compound & symmetry & functional & remark & result \\
\hline
Cl$_2$I$_4$O$_{18}$S$_3$ & Pc, No. 7 & ML-DFT (r2SCAN) & without LO-TO splitting & highest Γ-point phonon frequency 1250 cm⁻¹ \\
bilayer Ta2CS2 & - & ML-r²SCAN+rVV10 & this method failed a lab check & separation energy per unit area 0.385 J/m2 \\